# Output of a DFT surrogate (not calculations)

non-crystalline SiAlOxNy (Si:Al = 94:6, O:N = 81:19) / ML-r2SCAN+rVV10 (remark: a learned potential made the glass) / formation energy E_f -2.53 eV/atom
non-crystalline Si0.61Hf0.39O2 / ML-r2SCAN+rVV10 (remark: a learned potential made the glass) / formation energy E_f -3.21 eV/atom
amorphous Ag43Si40In11Zr6 oxide / ML-r2SCAN+rVV10 (remark: a learned potential made the glass) / formation energy E_f -2.16 eV/atom
non-crystalline Si0.66Nb0.2Ta0.14O2.17 / ML-r2SCAN+rVV10 (remark: a learned potential made the glass) / formation energy E_f -2.94 eV/atom